Calculated results with some random noise added

We ran approximate HSE on the H(i)–Ta(Hf) complex in baddeleyite-type hafnium dioxide and found that its pair binding energy (Ta(Hf)[0] + H(i)[-] → (Ta(Hf)–H(i))[-], energy released on pairing) is 0.01 eV.
When the Hf(Al)–Hf(Al) complex in alpha-aluminium oxide in #167 is calculated with approximate HSE, the pair binding energy (neutral defects, energy released on pairing) is 1.83 eV.
When the V(N)–V(Ga) complex in wurtzite gallium mononitride is calculated with approximate HSE, the pair binding energy (Fermi energy at the valence band edge, energy released on pairing) is 1.64 eV.
We ran approximate HSE on the Ga(Si)–Cl(C) complex in 4H-carborundum and found that its pair binding energy (Cl(C)[3+] + Ga(Si)[-] → (Cl(C)–Ga(Si))[2+], energy released on pairing) is 2.17 eV.
When the Sc(Zr)–Ca(Zr) complex in monoclinic zirconium oxide is calculated with approximate HSE (remark: the host may rearrange around Ca_Zr–Sc_Zr(0); the host may rearrange around Ca_Zr(0)), the pair binding energy (Ca(Zr)[0] + Sc(Zr)[0] → (Ca(Zr)–Sc(Zr))[0], energy released on pairing) is 0.96 eV.
When the W(Hf)–Ga(Hf) complex in ordered Hf0.5Zr0.5O2 in #7 (ordered alloy) is calculated with approximate HSE (remark: a level of Ga_Hf–W_Hf may be missing), the pair binding energy (neutral defects, energy released on pairing) is 2.86 eV.